Output of a DFT surrogate for materials that may not exist (not first-principles results).

Sr5Ga2Bi2O11 (space group P-1) by ML-r²SCAN+rVV10 → hole mass 2.93 m_e
As2Te2O9 (space group #9) by ML-r2SCAN → hole mass 3.22 m_e
Co4InO8 (space group #8) by ML-r²SCAN+U → hole mass 5.0 m_e
TcBTeO8 (space group #20) by ML-r²SCAN+rVV10 → hole mass 5.6 m_e
Ca2Mn2Hg2Te3Se3 (space group #62) by ML-r2SCAN → hole mass 1.20 m_e
SrMgSn2O6 (space group #137) by ML-r²SCAN+rVV10 → hole mass 2.44 m_e
CaB6O10 (calcium hexaborate) (space group #14) by ML-r2SCAN → hole mass 12.2 m_e
LiAlH4·H2O (space group P21/c) by ML-r²SCAN+rVV10 → hole mass 3.4 m_e